Surrogate-model predictions

We ran surrogate r2SCAN+rVV10 on Ti$_3$SiC$_2$(10-12) [P6$_3$/mmc] on ScB$_2$(10-11) [P6/mmm] and found that its work of separation per unit area is 3.69 J m-2.
When I4/mcm Ta2Si(211) on Pm-3m SrMg(111) is calculated with surrogate r2SCAN+rVV10, the work of separation per unit area is 2.18 J m-2.
When Sn(100) [I4$_1$/amd] on CsBr(110) [Pm-3m] is calculated with surrogate r2SCAN+rVV10 (remark: this method failed a lab check: work of separation), the work of separation per unit area is 0.29 J m-2.
We ran surrogate r2SCAN+rVV10 on TaNi$_3$(001) [Pmmn] on Sc$_2$C(0001) [P-3m1] and found that its work of separation per unit area is 3.84 J m-2.
We ran surrogate r2SCAN+rVV10 on AgGaTe$_2$(110) [I-42d] on MgH$_2$(100) [P4$_2$/mnm] and found that its work of separation per unit area is 0.56 J m-2.
We ran surrogate r2SCAN+rVV10 on BaBr$_2$(001) [Pnma] on LaSeF(0001) [P6$_3$/mmc] and found that its work of separation per unit area is 0.56 J m-2.
We ran surrogate r2SCAN+rVV10 on Rb$_2$CaH$_4$(001) [I4/mmm] on InAs(100) [F-43m] and found that its work of separation per unit area is 0.54 J m-2.
When MoSi$_2$(110) [I4/mmm] on ZnS(0001)A [P6$_3$mc] is calculated with surrogate r2SCAN+rVV10 (remark: this method failed a lab check: work of separation), the work of separation per unit area is 1.27 J m-2.
When Ni(111) [Fm-3m] on B(10-11) [R-3m] is calculated with surrogate r2SCAN+rVV10 (remark: this method failed a lab check: work of separation), the work of separation per unit area is 4.41 J m-2.
We ran surrogate r2SCAN+rVV10 on TiTe$_2$(0001) [P-3m1] on MoO$_2$(100) [P2$_1$/c] and found that its work of separation per unit area is 0.48 J m-2.
We ran surrogate r2SCAN+rVV10 on K$_3$OI(100) [Pm-3m] on RbAu(110) [Pm-3m] and found that its work of separation per unit area is 0.44 J m-2.
We ran surrogate r2SCAN+rVV10 on Ta(110) [Im-3m] on NiGe(001) [Pnma] and found that its work of separation per unit area is 3.74 J m-2.
We ran surrogate r2SCAN+rVV10 on Pd(111) [Fm-3m] on Hf$_3$AlN(021) [Cmcm] and found that its work of separation per unit area is 5.17 J m-2.
We ran surrogate r2SCAN+rVV10 on R-3m GeSb2Te4(0001) on Fm-3m RbI(100) and found that its work of separation per unit area is 0.21 J m-2.
When Sc$_5$Ge$_3$(10-10) [P6$_3$/mcm] on Ba$_2$MgWO$_6$(110) [Fm-3m] is calculated with surrogate r2SCAN+rVV10 (remark: this method failed a lab check: work of separation), the work of separation per unit area is 2.13 J m-2.
When Ti$_2$O$_3$(01-12) [R-3c] on K$_2$SO$_4$(100) [Pnma] is calculated with surrogate r2SCAN+rVV10 (remark: this method failed a lab check: work of separation), the work of separation per unit area is 0.8 J m-2.